Estimates from a network trained on simulations for possibly hypothetical materials (not first-principles results)

Calculations on the (001) surface of BaMgIn2Sn (space group Imm2) with ML-DFT (r2SCAN) yield an E_ads(N) from r2SCAN of 0.4 eV.